ML-r2SCAN predicts that Mg3Mo on top of amorphous HfO2 (remark: a learned potential made the glass) has a W_sep (unrelaxed) of 1.92 J m⁻². ML-r2SCAN gives Al3Si on top of amorphous HfSiO4 (remark: a learned potential made the glass) a W_sep (unrelaxed) of 1.40 J m⁻².